Compound, Symmetry, Case, Method, Remark, Result
Ta6MoFe, Pm, (001) surface, ML-r²SCAN, -, surface formation energy 2.7 J m-2
Sm on ZnO (000-1), -, -, ML-r²SCAN, -, interfacial energy -7.1 J m-2
Ge12H16Cs2N12O16Mg, C2/m, -, ML-r2SCAN+rVV10, -, E_f -1.1 eV/atom
a-Al63B21Ti16, -, -, ML-r²SCAN, a learned potential made the glass, density ρ 3.4 g cm⁻³
Cu2HgSnTe4, I-42m, -, ML-r2SCAN+rVV10, -, direction-averaged coefficient of linear thermal expansion (CLTE) at 300 K 9 10⁻⁶/K
non-crystalline B23S19Te58, -, -, ML-r2SCAN+rVV10, a learned potential made the glass, density ρ 4.5 g cm⁻³
tetragonal CrIn2Ga, P4/mmm, (1 1 1) surface, an ML model of the study of adsorption in HSE06+D4 (starting from r2SCAN+rVV10's structures), -, adsorption energy ΔE_H calculated with HSE06+D4 0.0 eV
hexagonal La3Pd3Au2, P-62m, -, ML-r²SCAN, -, incompressibility 83 GPa
rhombohedral NiMnTe2, R-3m, "neutral Te vacancy (VTe), Te-rich", ML-r2SCAN+U, -, defect formation enthalpy ΔHf 2.1 eV
tetragonal La2YAlC, P4/m, -, ML-r²SCAN, -, rigidity modulus 39 GPa
tetragonal ordered BeTe0.2S0.8, I-4, (2 1 0) surface, ML-r2SCAN+rVV10, -, ionization energy 6.3 eV
Ba6Sr5Mg, Immm, (011) surface, ML-r²SCAN, -, surface formation energy 0.3 J m-2
a-SiO2 covered by Ta3Tl, -, -, ML-r²SCAN, a learned potential made the glass; this method failed a lab check, effective metal work function 4.1 eV
LiTlRhMo2O3(AsO4)3, P21/m, -, ML-r2SCAN+U, -, E_f -1.6 eV/atom
monoclinic Gd3Sr2O10, C2/m, -, ML-r²SCAN, -, predicted energy band gap 0.2 eV
cubic C3Si, Pm-3n, (1 0 0) surface, an ML model of the study of adsorption in HSE06 (starting from r2SCAN's structures), -, CO adsorption energy (HSE06) -0.7 eV